Estimated by a model fitted to DFT

| Crystal | Theory | Remark | Work of separation [J/m²] |
|---|---|---|---|
| GaP(100) [F4̄3m] covered by ZnGeP₂(100) [I4̄2d] | ML-predicted r²SCAN+rVV10 | - | 2.47 |
| OsSi(110) [P2₁3] covered by LaSn₃(110) [Pm3̄m] | ML-predicted r²SCAN+rVV10 | this method failed a lab check: work of separation | 2.72 |
| CoCr₂O₄(100) [Fd3̄m] covered by Ba₂ZrO₄(001) [I4/mmm] | ML-predicted r²SCAN+rVV10 | - | 1.71 |
| SrZrO₃(100) [Pm3̄m] covered by ZrRu(100) [Pm3̄m] | ML-predicted r²SCAN+rVV10 | this method failed a lab check: work of separation | 2.04 |